A fitted model's guesses for real and hypothetical materials (not simulated directly):

LaTe/InAlP2(001) metal-semiconductor junction by ML-r²SCAN -> interfacial energy per unit area (γ_int) 0.04 J/m2
Hf5Sn3/ZnTe(110) metal-semiconductor junction by ML-r²SCAN -> interfacial energy per unit area (γ_int) 0.50 J/m2
Be2Fe on Si(111) by ML-r²SCAN -> interfacial energy per unit area (γ_int) 1.56 J/m2
Pt3Sn/F-terminated diamond(100) metal-semiconductor junction by ML-r²SCAN -> interfacial energy per unit area (γ_int) -2.93 J/m2
PtGa2/GaSb(110) metal-semiconductor junction by ML-r²SCAN -> interfacial energy per unit area (γ_int) 0.69 J/m2
YNi3/AlN(10-10) metal-semiconductor junction by ML-r²SCAN -> interfacial energy per unit area (γ_int) 1.53 J/m2
IrTe2 on CdTe(001) by ML-r²SCAN -> interfacial energy per unit area (γ_int) 0.70 J/m2
Eu/Ga2AsSb(001) metal-semiconductor junction by ML-r²SCAN -> interfacial energy per unit area (γ_int) -3.21 J/m2
RuB2/ZnSe(001) metal-semiconductor junction by ML-r²SCAN -> interfacial energy per unit area (γ_int) 1.82 J/m2
ZrGe on BAs(110) by ML-r²SCAN -> interfacial energy per unit area (γ_int) 0.68 J/m2
MoN/H-terminated diamond(100) metal-semiconductor junction by ML-r²SCAN -> interfacial energy per unit area (γ_int) -1.55 J/m2
RuGa/Ga2AsP(001) metal-semiconductor junction by ML-r²SCAN -> interfacial energy per unit area (γ_int) 0.84 J/m2
Ta5B6/β-Ga2O3(100) metal-semiconductor junction by ML-r²SCAN -> interfacial energy per unit area (γ_int) 1.36 J/m2
ZrSi/AlGaN2(000-1) metal-semiconductor junction by ML-r²SCAN -> interfacial energy per unit area (γ_int) 0.64 J/m2
Ni5Ga3/InAlAs2(110) metal-semiconductor junction by ML-r²SCAN -> interfacial energy per unit area (γ_int) 1.02 J/m2
Mg3La/GaN(0001) metal-semiconductor junction by ML-r²SCAN -> interfacial energy per unit area (γ_int) -0.20 J/m2
WP2 on ZnO(000-1) by ML-r²SCAN -> interfacial energy per unit area (γ_int) 1.25 J/m2
Pd2Si on InAlAs2(001) by ML-r²SCAN -> interfacial energy per unit area (γ_int) 0.92 J/m2
TaNi2Ga on Ge(110) by ML-r²SCAN -> interfacial energy per unit area (γ_int) 0.79 J/m2
YZn/Ge(100) metal-semiconductor junction by ML-r²SCAN -> interfacial energy per unit area (γ_int) -1.06 J/m2
Zr5Si3 on Ga2AsSb(110) by ML-r²SCAN -> interfacial energy per unit area (γ_int) 0.40 J/m2
RhGa on 6H-SiC(000-1) by ML-r²SCAN -> interfacial energy per unit area (γ_int) 1.48 J/m2
TiPt3/In2AsP(001) metal-semiconductor junction by ML-r²SCAN -> interfacial energy per unit area (γ_int) 0.76 J/m2
V3Ir/AlP(001) metal-semiconductor junction by ML-r²SCAN -> interfacial energy per unit area (γ_int) 1.29 J/m2